YMgTa3Cr8Si10 [Amm2] by ML-DFT (r2SCAN) → plasma energy 1.32 eV
Sc6Mn3BSb12Ru2 [C2/m] by ML-DFT (r2SCAN) → plasma energy 2.21 eV
CrNi3Cu [C2/c] by ML-DFT (r2SCAN) → plasma energy 2.67 eV
Co6Ag2Ga [Amm2] by ML-DFT (r2SCAN) → plasma energy 5.19 eV
Ba9Mg4Ag2Ge4 [C2/c] by ML-DFT (r2SCAN) → plasma energy 1.15 eV
SrLa3Rh8 [R3m] by ML-DFT (r2SCAN) → plasma energy 3.67 eV
MgLaRu2 [Fm-3m] by ML-DFT (r2SCAN) → plasma energy 5.05 eV
La4Co2AsP2N [P21/m] by ML-DFT (r2SCAN) → plasma energy 1.71 eV